Surrogate-model predictions

Formula	Symmetry	System	Method	Migration barrier [eV]
gallium oxide (Ga₂O₃)	C2/m	interstitial Sr (Srᵢ) diffusion, β-phase, +2 charge state	ML-predicted r²SCAN	0.82
disilicon dinitride oxide (Si₂N₂O)	Cmc2₁	interstitial Bi (Biᵢ) diffusion, orthorhombic, -1 charge state	ML-estimated r²SCAN	1.03